ML estimates for real and hypothetical materials (not first-principles results)

- amorphous Zn–Ge–W–O (26.2 at.% Zn, 11.5 at.% Ge, 3.3 at.% W and 59 at.% O): ML-r2SCAN+rVV10 (remark: a learned potential made the glass) material density 5.4 g/cc
- amorphous Sn14Se53Te33: ML-r2SCAN+rVV10 (remark: a learned potential made the glass) material density 5.0 g/cc
- amorphous MoAlZrY (atomic ratio Mo:Al:Zr:Y = 35:32:18:15): ML-r2SCAN (remark: a learned potential made the glass) material density 6.1 g/cc
- amorphous Al–Si–O–N (27.2 at.% Al, 15.3 at.% Si, 29.9 at.% O and 27.6 at.% N): ML-r2SCAN+rVV10 (remark: a learned potential made the glass) material density 3.0 g/cc
- amorphous Sn–Zn–Ga–O (22 at.% Sn, 8.2 at.% Zn, 7.1 at.% Ga and 62.8 at.% O): ML-r2SCAN+rVV10 (remark: a learned potential made the glass) material density 6.2 g/cc
- amorphous Ti–Ta–O (24.7 at.% Ti, 7.4 at.% Ta and 67.9 at.% O): ML-r2SCAN+rVV10 (remark: a learned potential made the glass) material density 5.1 g/cc
- amorphous Zn–Al–Ga–O (34.7 at.% Zn, 7 at.% Al, 5.2 at.% Ga and 53.1 at.% O): ML-r2SCAN+rVV10 (remark: a learned potential made the glass) material density 5.0 g/cc
- amorphous CoMoBP (atomic ratio Co:Mo:B:P = 58:6:3:33): ML-r2SCAN (remark: a learned potential made the glass) material density 7.5 g/cc
- amorphous P12Ge10Te63Se15: ML-r2SCAN+rVV10 (remark: a learned potential made the glass) material density 5.1 g/cc
- amorphous Si–Ti–Mg–O (18.3 at.% Si, 9.7 at.% Ti, 7.9 at.% Mg and 64 at.% O): ML-r2SCAN+rVV10 (remark: a learned potential made the glass) material density 2.9 g/cc
- amorphous Nb7P3: ML-r2SCAN (remark: a learned potential made the glass) material density 7.3 g/cc
- Co₃₄Zr₃₁Fe₂₀B₁₅ metallic glass: ML-r2SCAN (remark: a learned potential made the glass) material density 7.4 g/cc
- amorphous Si51Al30B11Ti8 oxide: ML-r2SCAN+rVV10 (remark: a learned potential made the glass) material density 2.5 g/cc
- amorphous Te–Al–O (27.9 at.% Te, 6.5 at.% Al and 65.6 at.% O): ML-r2SCAN+rVV10 (remark: a learned potential made the glass) material density 5.2 g/cc
- amorphous Al–La–O (31.6 at.% Al, 8.4 at.% La and 60 at.% O): ML-r2SCAN+rVV10 (remark: a learned potential made the glass) material density 4.0 g/cc
- amorphous Ni56Al25Zr15Ge4 oxynitride with 15% N: ML-r2SCAN+rVV10 (remark: a learned potential made the glass) material density 4.9 g/cc
- amorphous Al37B35Si25Zr3 oxide: ML-r2SCAN+rVV10 (remark: a learned potential made the glass) material density 2.4 g/cc
- amorphous CoMgMo (atomic ratio Co:Mg:Mo = 71:25:4): ML-r2SCAN (remark: a learned potential made the glass) material density 6.6 g/cc
- amorphous Si70Nb30 oxynitride with 63% N: ML-r2SCAN+rVV10 (remark: a learned potential made the glass) material density 3.7 g/cc
- amorphous Al–Si–Zr–O–N (25.4 at.% Al, 7.4 at.% Si, 6.3 at.% Zr, 51.8 at.% O and 9.1 at.% N): ML-r2SCAN+rVV10 (remark: a learned potential made the glass) material density 3.5 g/cc
- amorphous Fe69Ta15Sc16: ML-r2SCAN (remark: a learned potential made the glass) material density 8.3 g/cc
- amorphous Ga–In–Sn–Si–O (16.6 at.% Ga, 15.1 at.% In, 4.2 at.% Sn, 2.7 at.% Si and 61.4 at.% O): ML-r2SCAN+rVV10 (remark: a learned potential made the glass) material density 5.9 g/cc
- amorphous Ta67B30As3 oxide: ML-r2SCAN+rVV10 (remark: a learned potential made the glass) material density 6.1 g/cc
- amorphous WTeSe (atomic ratio W:Te:Se = 17:56:27): ML-r2SCAN+rVV10 (remark: a learned potential made the glass) material density 6.0 g/cc
- amorphous Si55Y25Al20 oxynitride with 45% N: ML-r2SCAN+rVV10 (remark: a learned potential made the glass) material density 3.6 g/cc
- amorphous InGeSeS (atomic ratio In:Ge:Se:S = 20:4:37:39): ML-r2SCAN+rVV10 (remark: a learned potential made the glass) material density 4.1 g/cc
- amorphous WIrNb (atomic ratio W:Ir:Nb = 60:37:3): ML-r2SCAN (remark: a learned potential made the glass) material density 16.6 g/cc
- amorphous Si–Ti–O (24.7 at.% Si, 8.7 at.% Ti and 66.7 at.% O): ML-r2SCAN+rVV10 (remark: a learned potential made the glass) material density 2.5 g/cc
- amorphous Si–Ba–Sr–O (22.5 at.% Si, 9.3 at.% Ba, 7 at.% Sr and 61.2 at.% O): ML-r2SCAN+rVV10 (remark: a learned potential made the glass) material density 3.7 g/cc
- amorphous Si–Ta–La–O (14.3 at.% Si, 10 at.% Ta, 9 at.% La and 66.8 at.% O): ML-r2SCAN+rVV10 (remark: a learned potential made the glass) material density 5.3 g/cc
- amorphous LuAsSe (atomic ratio Lu:As:Se = 42:6:52): ML-r2SCAN+rVV10 (remark: a learned potential made the glass) material density 8.2 g/cc
- amorphous La79Y21 oxynitride with 50% N: ML-r2SCAN+rVV10 (remark: a learned potential made the glass) material density 5.8 g/cc